According to ML-DFT (r2SCAN), hexagonal Au1 La2 Sn1 (space group P6_3/mmc, No. 194) has an elastic stiffness constant C13 of 41 GPa.

At the ML-DFT (r2SCAN) level, rhombohedral Na1 S8 Zr4 (space group R-3m, No. 166) shows an elastic stiffness constant C13 of 7 GPa.